Estimates, from a fitted model

For each compound: ML-estimated fundamental gap [eV]; ML-estimated Debye temperature θ_D [K]
Si0.02Ge0.98: 0.74 367
Na1.001Sr0.998Ce0.001PO4: 7.4 461
CsPb0.54Sn0.46I3 [Pnma]: 1.4 113
CaMoTeO6: 3.7 324
B12.25C0.75N2: 2.7 1363
PRhS0.96Se0.04: 1.4 495
TbTl2P2S7: 2.5 197
Cd0.9Be0.1Se: 1.9 191
MgSiO2.8S0.2: 6.7 701
KSrSF: 4.6 311
GdAg2Cl5 [Pnma]: 3.9 159
Ag0.25Cd0.5In2.25S0.05Te3.95: 0.75 159
Pb0.91Sn0.09Se: 0.12 172
As0.06P0.94I3: 2.3 103
Na0.5Rb0.5K2Sb: 1.0 177
SrCdGeS3.92Se0.08: 3.1 255
KCr(SeO3)2: 3.1 320
RbVI4: 1.8 100
NiC2O0.1N1.9: 2.3 292
Hf2O17P4Sr2Zn: 6.0 435
V2Mn3Sc4O14 [P-1]: 1.9 510
Tl2TeBr4I2: 1.7 112
Ba3In2(AsO4)4: 3.6 332
Ge0.94Si0.06Se2: 2.3 184